Q: What does ML-r²SCAN+rVV10 give for amorphous In91S9 (density 2.312 g/cm³) (remark: a learned potential made the glass)?
A: The formation energy E_f is -0.06 eV atom⁻¹.

Q: What does ML-r²SCAN+rVV10 give for amorphous La2O3-doped K2O (8 mol% La2O3) (remark: a learned potential made the glass)?
A: The formation energy E_f is -1.61 eV atom⁻¹.

Task: estimate the ML-r²SCAN+rVV10 result for amorphous Al0.85Zr0.1Si0.05O0.92N0.43 (remark: a learned potential made the glass).
Answer: formation energy E_f -2.59 eV atom⁻¹

Q: What does ML-r²SCAN+rVV10 give for amorphous La76Al24 oxynitride with 50% N (remark: a learned potential made the glass)?
A: The formation energy E_f is -2.45 eV atom⁻¹.

Q: What does ML-r²SCAN+rVV10 give for amorphous Se78Mg22 oxide (remark: a learned potential made the glass)?
A: The formation energy E_f is -1.39 eV atom⁻¹.

Task: estimate the ML-r²SCAN+rVV10 result for amorphous Al71La18Ta11 oxynitride with 50% N (remark: a learned potential made the glass).
Answer: formation energy E_f -2.32 eV atom⁻¹

Q: What does ML-r²SCAN+rVV10 give for amorphous Ta2O5-WO3-ZrO2 (36.1 mol% Ta2O5 and 17.7 mol% ZrO2, balance WO3) (remark: a learned potential made the glass)?
A: The formation energy E_f is -2.79 eV atom⁻¹.

Q: What does ML-r²SCAN+rVV10 give for amorphous Ca44S30Hf26 (remark: a learned potential made the glass)?
A: The formation energy E_f is -0.92 eV atom⁻¹.

Q: What does ML-r²SCAN+rVV10 give for amorphous La0.79Si0.21O0.67N0.62 (remark: a learned potential made the glass)?
A: The formation energy E_f is -2.54 eV atom⁻¹.

Task: estimate the ML-r²SCAN+rVV10 result for amorphous Ta0.3C0.7 (density 2.471 g/cm³) (remark: a learned potential made the glass).
Answer: formation energy E_f 0.15 eV atom⁻¹

Task: estimate the ML-r²SCAN+rVV10 result for amorphous W0.62Hf0.38O1.62N0.66 (remark: a learned potential made the glass).
Answer: formation energy E_f -2.23 eV atom⁻¹

Task: estimate the ML-r²SCAN+rVV10 result for a-Si0.8Al0.14Ti0.06O0.945N0.657 (remark: a learned potential made the glass).
Answer: formation energy E_f -2.14 eV atom⁻¹

Q: What does ML-DFT (r2SCAN) give for Co93Ta7 glass (remark: a learned potential made the glass)?
A: The formation energy E_f is 0.09 eV atom⁻¹.

Q: What does ML-r²SCAN+rVV10 give for amorphous SiO2-B2O3-Al2O3-P2O5 (24.3 mol% B2O3, 4.6 mol% Al2O3 and 2.6 mol% P2O5, balance SiO2) (remark: a learned potential made the glass)?
A: The formation energy E_f is -2.80 eV atom⁻¹.

Q: What does ML-DFT (r2SCAN) give for amorphous W62Ta13Si15Ti10 (remark: a learned potential made the glass)?
A: The formation energy E_f is 0.13 eV atom⁻¹.

Task: estimate the ML-r²SCAN+rVV10 result for amorphous In58Ta30Zr10Co2 oxide (remark: a learned potential made the glass).
Answer: formation energy E_f -2.47 eV atom⁻¹

Q: What does ML-r²SCAN+rVV10 give for amorphous Al2O3-doped ZrO2 (12.4 mol% Al2O3) (remark: a learned potential made the glass)?
A: The formation energy E_f is -3.57 eV atom⁻¹.

Q: What does ML-r²SCAN+rVV10 give for amorphous Si0.57Sc0.29B0.14O1.65N0.09 (remark: a learned potential made the glass)?
A: The formation energy E_f is -3.01 eV atom⁻¹.

Q: What does ML-r²SCAN+rVV10 give for amorphous Hf45Cu28Zr27 oxide (remark: a learned potential made the glass)?
A: The formation energy E_f is -3.22 eV atom⁻¹.

Q: What does ML-DFT (r2SCAN) give for amorphous Fe73Si13B14 (remark: a learned potential made the glass)?
A: The formation energy E_f is -0.03 eV atom⁻¹.

Q: What does ML-DFT (r2SCAN) give for amorphous Al43Si21Zr36 (remark: a learned potential made the glass)?
A: The formation energy E_f is -0.41 eV atom⁻¹.

Q: What does ML-r²SCAN+rVV10 give for amorphous SiO2-La2O3-Al2O3-Ta2O5 (13 mol% La2O3, 8.4 mol% Al2O3 and 8.4 mol% Ta2O5, balance SiO2) (remark: a learned potential made the glass)?
A: The formation energy E_f is -3.18 eV atom⁻¹.

Q: What does ML-r²SCAN+rVV10 give for amorphous Sb44Ge30Se26 (remark: a learned potential made the glass)?
A: The formation energy E_f is 0.02 eV atom⁻¹.

Task: estimate the ML-r²SCAN+rVV10 result for amorphous Si0.46B0.3C0.17H0.07 (density 2.402 g/cm³) (remark: a learned potential made the glass).
Answer: formation energy E_f 0.27 eV atom⁻¹

Task: estimate the ML-r²SCAN+rVV10 result for amorphous Nb2O5-Bi2O3-La2O3-SiO2 (16.8 mol% Bi2O3, 14 mol% La2O3 and 13.1 mol% SiO2, balance Nb2O5) (remark: a learned potential made the glass).
Answer: formation energy E_f -2.81 eV atom⁻¹

Task: estimate the ML-r²SCAN+rVV10 result for amorphous Sn34Se58Te8 (remark: a learned potential made the glass).
Answer: formation energy E_f -0.25 eV atom⁻¹

Task: estimate the ML-r²SCAN+rVV10 result for amorphous Ge30Nb25Si24Ta21 oxide (remark: a learned potential made the glass).
Answer: formation energy E_f -2.58 eV atom⁻¹

Q: What does ML-r²SCAN+rVV10 give for amorphous Al2O3-HfO2 (47.3 mol% HfO2, balance Al2O3) (remark: a learned potential made the glass)?
A: The formation energy E_f is -3.40 eV atom⁻¹.

Task: estimate the ML-DFT (r2SCAN) result for W49B33Sr13P5 glass (remark: a learned potential made the glass).
Answer: formation energy E_f 0.10 eV atom⁻¹

Q: What does ML-DFT (r2SCAN) give for amorphous N53Ti47 (remark: a learned potential made the glass)?
A: The formation energy E_f is -1.57 eV atom⁻¹.

Q: What does ML-r²SCAN+rVV10 give for Sn83Sb17 glass (remark: a learned potential made the glass)?
A: The formation energy E_f is 0.12 eV atom⁻¹.

Q: What does ML-r²SCAN+rVV10 give for amorphous ZrO2-P2O5-La2O3 (17.3 mol% P2O5 and 10.9 mol% La2O3, balance ZrO2) (remark: a learned potential made the glass)?
A: The formation energy E_f is -3.39 eV atom⁻¹.